At the ML-r2SCAN+rVV10 level, Tc7F16 (No. 9) shows a me* of 33 m₀.
At the ML model of a dielectric-dependent hybrid with spin–orbit coupling level, the PbHfO3/KNb0.5Ta0.5O3 heterojunction, strained to PrScO3 (001) (remark: this method failed a lab check) shows a conduction band offset ΔEc (positive if lower in PbHfO3) of -0.89 eV.